Output of a DFT surrogate for real and hypothetical materials (not first-principles results):

CaIr (R-3m, rhombohedral)
functional: ML-r2SCAN+rVV10
shear modulus G: 22.3 GPa

Ba2Ag2S3 (C2/m, monoclinic)
functional: ML-r2SCAN+rVV10
shear modulus G: 19.6 GPa

Fe9CoAl4 (R-3m, rhombohedral)
functional: ML-r²SCAN
shear modulus G: 65 GPa

Ni5SnBi (Cmcm, orthorhombic)
functional: ML-r²SCAN
shear modulus G: 46.0 GPa

Y2CoPtAs2 (P6422, hexagonal)
functional: ML-r²SCAN
shear modulus G: 53 GPa

Ru3Zn2 (I4/mmm, tetragonal)
functional: ML-r2SCAN+rVV10
shear modulus G: 103 GPa

GdZr2Bi (P4/nmm, tetragonal)
functional: ML-r²SCAN
shear modulus G: 32.9 GPa

Ni8In2P (P4/mmm, tetragonal)
functional: ML-r²SCAN
shear modulus G: 73 GPa

ZrPt9Sn2 (P4/mmm, tetragonal)
functional: ML-r²SCAN
shear modulus G: 76 GPa

sodium tetrafluoroaluminate (P4/mbm, tetragonal)
functional: ML-r2SCAN+rVV10
shear modulus G: 46.0 GPa

Al12Si5C14 (Pca21, orthorhombic)
functional: ML-r²SCAN
shear modulus G: 146 GPa

HfCo6Ga6 (Immm, orthorhombic)
functional: ML-r²SCAN
shear modulus G: 81 GPa

CrRuGa2 (P21/c, monoclinic)
functional: ML-r²SCAN
shear modulus G: 71 GPa

BaAu4Al8Sn (P4mm)
functional: ML-r²SCAN
shear modulus G: 43.5 GPa

La2Gd3Ni20B5 (P6/mmm, hexagonal)
functional: ML-r²SCAN
shear modulus G: 76 GPa

Mg2MnCu3Y3 (Imm2, orthorhombic)
functional: ML-r²SCAN
shear modulus G: 27.8 GPa